Predictions of a model fitted to DFT for materials that may not exist (not calculations):

When AgZnAs (F-43m, #216) is calculated with ML-r2SCAN+rVV10, the estimated E_gap is 0.00 eV.

When NaCd3Fe7Br28 (I-42d, #122) is calculated with ML-r2SCAN+U+rVV10, the electron effective mass m* is 28 m0.

We ran ML-r2SCAN on a learned potential's paths on nitrogen vacancy hopping in CoPN2 (Pna2_1, #33) (ion charge: -3, path: the easiest) and found that its migration energy barrier is 1.70 eV.

We ran ML-r2SCAN+rVV10 on Pb(111)/Ti-ended Ti2GaC(0001) (remark: this method failed a lab check) and found that its reversible work per unit area to separate the interface into two free surfaces is 2.79 J/m².

We ran ML-r2SCAN+U and HSE06 on Cs2NaPO4 (P21/m) and found that its high-frequency dielectric constant ε∞ is 2.54.

When melt-quenched amorphous Si0.52Al0.48OxNy (N/(N+O) = 0.12) is calculated with ML-HSE06 (remark: a learned potential made the glass), the estimated bandgap with tail states is 4.82 eV.

We ran ML-r²SCAN on CaGa2Si2As2 (R-3m) and found that its shear modulus μ is 53 GPa.

We ran ML-r2SCAN+rVV10 on MgSc2S4(100)/ZnGa2O4(100) (remark: this method failed a lab check) and found that its work per unit area to separate the interface into two free surfaces is 3.31 J/m².

When the (211) surface of Hf2CuGa2 (P4/mbm) is calculated with an ML model of the study of adsorption in HSE06 (starting from r2SCAN's structures), the ΔE_ads(CO) at the HSE06 level is -2.26 eV.

When Ag4TeO5 (I4/m, #87) is calculated with ML-r2SCANh, the estimated E_gap is 0.59 eV.

When a neutral O vacancy in Ba2BiCoO5 (Ama2) (O-rich) is calculated with ML-r2SCAN+U, the defect formation enthalpy ΔHf is 2.40 eV.

When a single Ru ↔ Cu site swap in RuCu2 (Pnma, #62) (charge: 0) is calculated with ML-r²SCAN, the swap energy ΔE_swap for two nearby atoms is 0.37 eV.

When oxygen-site nitrogen in BaCO3 (Pmmn, #59) is calculated with ML-r2SCAN with HSE06 band edges (remark: further charges may be stable), the ε(0/+1) − Ev is 0.60 eV.

When aluminum-site magnesium in Al8BiAs7 (F-43m, #216) is calculated with ML-r2SCAN+rVV10 with HSE06 band edges (remark: further charges may be stable), the ε(−1/0) − Ev is 0.20 eV.

When C12H16AuNS (P-1, #2) is calculated with ML-r2SCAN+rVV10, the effective mass of a hole (m*h) is 5.6 m0.

When Ca4SiSn3Sb8 (I-42d, #122) is calculated with ML-r2SCAN, quasi-harmonic to first order, the r2SCAN-calculated average linear thermal expansivity at T = 300 K is 13.3 ppm/K.

When K2Cu2ThTe4 (C2/m) is calculated with ML-r²SCAN, the low-frequency dielectric constant is 13.4.

When the (2-1-11) SrRh2O6 surface (P-31m, #162) is calculated with ML-r²SCAN, the work function Φ is 5.46 eV.

When O5Sn2Sb (I4/mcm) is calculated with ML-r²SCAN, the ΔHf is -1.46 eV atom⁻¹.

We ran ML-r²SCAN on the (01-18) surface of HfNb3C4 (R-3m) and found that its work function Φ is 3.52 eV.

We ran ML-RPBE on the (010) Ag9O2 surface (Pbam, #55) and found that its RPBE Ead(OOH) is 3.91 eV.

We ran ML-HSE06+D3 on K3Ga2SbTe3 (C2, #5) and found that its ΔHf is -0.77 eV atom⁻¹.

When La and Ta on each other's sites in Ba2LaTaO6 (C2/m) (charge: 0) is calculated with ML-r²SCAN, the swap energy ΔE_swap for two nearby atoms is 2.24 eV.

When melt-quenched amorphous Si0.89Sc0.06Mg0.05OxNy (N/(N+O) = 0.39) is calculated with ML-r²SCAN (remark: a learned potential made the glass), the E_form is -2.13 eV atom⁻¹.

When HgY7Pd7SbF40 (P1) is calculated with ML-r2SCAN+U, the B0 is 43.9 GPa.

When melt-quenched amorphous As82Ge18 is calculated with ML-HSE06 (remark: a learned potential made the glass), the estimated band gap excluding tail states is 1.70 eV.

When NiMn2F6 (R3, #146) is calculated with ML-r2SCAN+U, the estimated E_gap is 3.70 eV.

When InSb(110) on a CsHgF3(110) substrate is calculated with ML-r2SCAN+rVV10 with HSE06 band edges, the VBO (film − the substrate) is 2.01 eV.

We ran ML-HSE06 + SOC on the interface of Ga0.6875Al0.3125Sb with Ga0.4375In0.5625As grown on InP(001) (remark: this method failed a lab check) and found that its VBO (first layer − the second layer) is 0.72 eV.

When Sn3Zr4TiO16 (I-4m2, #119) is calculated with ML-r²SCAN, the B0 is 205 GPa.

When CuAu(110)/PbSe(110) is calculated with ML-r2SCAN+rVV10 (remark: this method failed a lab check), the work per unit area to separate the interface into two free surfaces is 1.23 J/m².

When the (001) Hf12Sc10Mn9Mo4Ru3 surface (Pmmn, #59) is calculated with ML-r²SCAN, the γ_surf is 1.72 J/m².